amorphous Si0.7Ca0.3O0.62N0.72 | ML-r²SCAN+rVV10 (remark: a learned potential made the glass) | density 2.88 g/cm³
amorphous Fe75Hf11Ti7Al7 | ML-r2SCAN (remark: a learned potential made the glass) | density 8.27 g/cm³
amorphous BaO-Ta2O5-TiO2-Ga2O3 (16 mol% TiO2, 9.1 mol% Ta2O5 and 5.1 mol% Ga2O3, balance BaO) | ML-r²SCAN+rVV10 (remark: a learned potential made the glass) | density 5.63 g/cm³
amorphous In2O3-WO3-SnO2 (24.4 mol% WO3 and 13 mol% SnO2, balance In2O3) | ML-r²SCAN+rVV10 (remark: a learned potential made the glass) | density 6.95 g/cm³
amorphous Ga0.79In0.11Zn0.1O1.45 | ML-r²SCAN+rVV10 (remark: a learned potential made the glass) | density 5.47 g/cm³
amorphous In0.96Al0.04O1.5 | ML-r²SCAN+rVV10 (remark: a learned potential made the glass) | density 6.78 g/cm³
amorphous As53Te27S11Ge9 | ML-r²SCAN+rVV10 (remark: a learned potential made the glass) | density 4.82 g/cm³
amorphous AlON0.33 | ML-r²SCAN+rVV10 (remark: a learned potential made the glass) | density 3.11 g/cm³
amorphous Zr92Ti8 oxide | ML-r²SCAN+rVV10 (remark: a learned potential made the glass) | density 5.42 g/cm³
amorphous Ta0.61Sc0.23Sr0.13La0.03O1.54N0.34 | ML-r²SCAN+rVV10 (remark: a learned potential made the glass) | density 7.03 g/cm³
amorphous In36Al34Ga20Sn10 oxide | ML-r²SCAN+rVV10 (remark: a learned potential made the glass) | density 5.42 g/cm³
amorphous ZnO-SnO2-Ga2O3-In2O3 (38.4 mol% SnO2, 12.8 mol% Ga2O3 and 3.5 mol% In2O3, balance ZnO) | ML-r²SCAN+rVV10 (remark: a learned potential made the glass) | density 6.05 g/cm³
amorphous Zr74Ta20Hf6 | ML-r2SCAN (remark: a learned potential made the glass) | density 8.59 g/cm³
amorphous Zr78Ta12Si10 | ML-r2SCAN (remark: a learned potential made the glass) | density 7.35 g/cm³
amorphous S37Ge36Si27 | ML-r²SCAN+rVV10 (remark: a learned potential made the glass) | density 3.18 g/cm³
amorphous Ta66B20Hf14 oxide | ML-r²SCAN+rVV10 (remark: a learned potential made the glass) | density 6.91 g/cm³
amorphous Ta2O5-B2O3-P2O5 (26 mol% B2O3 and 19 mol% P2O5, balance Ta2O5) | ML-r²SCAN+rVV10 (remark: a learned potential made the glass) | density 5.35 g/cm³
amorphous Fe72Co11Hf9Si8 | ML-r2SCAN (remark: a learned potential made the glass) | density 8.53 g/cm³
amorphous In50Si31Sn13Ti6 oxide | ML-r²SCAN+rVV10 (remark: a learned potential made the glass) | density 5.27 g/cm³
amorphous Si65Ge18Rb11Ta6 oxide | ML-r²SCAN+rVV10 (remark: a learned potential made the glass) | density 3.01 g/cm³
amorphous Co57B22Ta21 | ML-r2SCAN (remark: a learned potential made the glass) | density 11.23 g/cm³
amorphous Y56Al23Zr21 oxide | ML-r²SCAN+rVV10 (remark: a learned potential made the glass) | density 4.86 g/cm³
amorphous Te65Y29Se6 | ML-r²SCAN+rVV10 (remark: a learned potential made the glass) | density 5.51 g/cm³
amorphous In2O3-SiO2-BaO (35.3 mol% SiO2 and 17.6 mol% BaO, balance In2O3) | ML-r²SCAN+rVV10 (remark: a learned potential made the glass) | density 5.63 g/cm³
amorphous B88N10Ge2 oxide | ML-r²SCAN+rVV10 (remark: a learned potential made the glass) | density 2.11 g/cm³
amorphous K2O-SiO2-B2O3 (32.1 mol% K2O and 17.2 mol% B2O3, balance SiO2) | ML-r²SCAN+rVV10 (remark: a learned potential made the glass) | density 2.25 g/cm³
amorphous Y2O3-La2O3-GeO2 (36.1 mol% GeO2 and 19.7 mol% La2O3, balance Y2O3) | ML-r²SCAN+rVV10 (remark: a learned potential made the glass) | density 5.35 g/cm³
amorphous Hf69Si31 oxynitride with 48% N | ML-r²SCAN+rVV10 (remark: a learned potential made the glass) | density 8.00 g/cm³
amorphous La45Sn28Al27 oxide | ML-r²SCAN+rVV10 (remark: a learned potential made the glass) | density 5.67 g/cm³
amorphous TeO2-SiO2-Nb2O5 (38.6 mol% SiO2 and 17 mol% Nb2O5, balance TeO2) | ML-r²SCAN+rVV10 (remark: a learned potential made the glass) | density 4.19 g/cm³
amorphous Ta51Sr49 oxide | ML-r²SCAN+rVV10 (remark: a learned potential made the glass) | density 6.39 g/cm³
amorphous N53Zn18Al15Ta14 | ML-r2SCAN (remark: a learned potential made the glass) | density 6.71 g/cm³